A fitted model's guesses for known or invented materials.

Task: estimate the ML-HSE06 result for Sc at the Sr position in SrSe (strontium selenide) (space group Fm-3m) (remark: further charges may be stable).
Answer: transition level ε(0/+) measured down from the CBM 0.35 eV

Q: What does ML-HSE06 give for Ir at the Cd position in ordered Mg0.25Cd0.5Zn0.25Se (space group I-4) (remark: further charges may be stable)?
A: The transition level ε(0/+) measured down from the CBM is 1.22 eV.

Q: What does ML-r²SCAN+rVV10 with HSE06 band edges give for a Na-on-K antisite defect in KNaS (space group P4/nmm) (remark: further charges may be stable)?
A: The transition level ε(0/+) measured down from the CBM is 3.43 eV.

Q: What does ML-HSE06 give for Rh at the Nb position in Cu6NbVTe8 (space group P-42m) (remark: further charges may be stable)?
A: The transition level ε(0/+) measured down from the CBM is 1.02 eV.

Task: estimate the ML-r²SCAN with HSE06 band edges result for Al on Ga's site in Ga3O3(PO4) (space group R3m) (remark: further charges may be stable).
Answer: transition level ε(0/+) measured down from the CBM 4.40 eV

Q: What does ML-r²SCAN with HSE06 band edges give for Al at the Mg position in MgPdPt2O6 (space group Cmmm) (remark: further charges may be stable)?
A: The transition level ε(0/+) measured down from the CBM is 0.42 eV.

Task: estimate the ML-HSE06 result for Mn at the Si position in ScSiO4 (space group Pm-3m) (remark: further charges may be stable).
Answer: transition level ε(0/+) measured down from the CBM 2.98 eV

Task: estimate the ML-r²SCAN with HSE06 band edges result for Se at the O position in Sr2TiO4 (strontium orthotitanate) (space group I4/mmm) (remark: further charges may be stable).
Answer: transition level ε(0/+) measured down from the CBM 2.19 eV